Estimates from a network trained on simulations for real and hypothetical materials (not simulated directly):

Compound & Theory & Remark & Work of separation [J/m²] \\
\hline
C2/c CaAl4O7(110) on I4/mmm ZrAl3(001) & ML-r²SCAN+rVV10 & this method failed a lab check & 1.81 \\
HfSe$_3$(001) [P2$_1$/m]/NdAlO$_3$(10$\bar{1}$4) [R$\bar{3}$c] & ML-r²SCAN+rVV10 & this method failed a lab check & 0.39 \\